Provenance: each value below was estimated by a machine-learned model emulating the named method, and none was calculated or measured. Some random noise has been added.

What does estimated r2SCAN give for the interface segregation energy of the Nb/Si(110) interface with a single S atom replacing Si (remark: an idealized interface)? about -2.60 eV.
Next is Re at a site normally held by Ti with a single Si atom replacing O as its nearest neighbour in SrTiO3 (remark: all defects neutral), where estimated HSE06 puts the binding energy at 0.4 eV.
[estimated HSE06] The defect-pair binding energy for the Re-on-Si substitution as a nearest neighbour of an extra Zr atom between lattice sites in SiGe (F-43m) (remark: all defects neutral) is 2.02 eV.
Estimated interfacial segregation energy (energy at the preferred interface site, taking the semiconductor interior as zero) for a substitutional C atom at the junction of Cr and Si(111) (remark: an idealized interface) (estimated r2SCAN): -1.1 eV.
In the estimated r2SCAN description of Pd(111) on Zr-ended aluminium diboride-type ZrB2(0001) with H at a dose of 6.6e14 cm^-2 trapped beneath the film (remark: not checked against measurements), the relaxed separation work is about 3.2 J/m2.
Density functional theory with estimated HSE06 puts the defect-pair binding energy for substitutional H and the Cr-on-Ge substitution in adjacent positions in the germanium lattice (remark: all defects neutral) at 1.62 eV.
In this work, the work of separation after relaxation for Co(0001) bonded to WO3(001) (monoclinic tungsten trioxide structure) with 7.4 atoms/nm² of Al in between (remark: this method failed a lab check: a work of adhesion's change between two substrates) at the estimated r2SCAN+rVV10 level is 1.6 J/m².
Note on an interstitial W atom and Zr occupying one Ga site in adjacent positions in the Ga2O3 lattice: pair binding energy (neutral charge states, negative if unbound) with estimated HSE06 is -0.2 eV.
When the nearest-neighbour pair of Pd at a site normally held by Si and Li on the Si sublattice in orthorhombic Si2N2O is treated with estimated HSE06, the neutral binding energy (referenced to the two isolated neutral defects, positive if pairing is favoured) is 2.03 eV.
Property: interfacial segregation energy; system: In on the Si sublattice located at the Si(001)/Y3Au2 boundary (remark: an idealized interface); estimated r2SCAN value: about -1.4 eV.
Estimated dopant segregation energy (best interface site relative to the semiconductor interior, negative if the interface is preferred) for CaSi on Ge(110) with an extra Fe atom between lattice sites at the interface (remark: an idealized interface) (estimated r2SCAN): -1.39 eV.
In estimated r2SCAN, the impurity-modified work of separation associated with rock salt-type NbN(001) covered first with 9.3 H atoms per square nanometre and then with Pd(001) (remark: not checked against measurements) is 1.4 J/m².
As for interstitial O paired with Zr on the Cd sublattice at nearest-neighbour distance in zinc-blende CdTe, the neutral-state binding energy with estimated HSE06 comes out at 3.7 eV.
